According to ML-DFT (r2SCAN), crystalline Pt$_3$W on an a-HfO$_2$ substrate (remark: a learned potential made the glass) has an ideal work of separation with unrelaxed surfaces of 2.41 J/m^2.
At the ML-DFT (r2SCAN) level, the (0001) surface of Os$_2$Be$_3$ (P6$_3$/mmc, No. 194) shows a work function Φ of 4.69 eV.
According to ML-r2SCAN+rVV10, K$_2$NaVO$_4$ (Cm, No. 8) has a shear modulus of elasticity of 17.4 GPa.
At the ML-hybrid DFT (HSE06) level, O vacancy in Ca3ZnO4 (Pm-3m) (remark: further charges may be stable) shows a donor level (1+/0) above E$_v$ of 2.66 eV.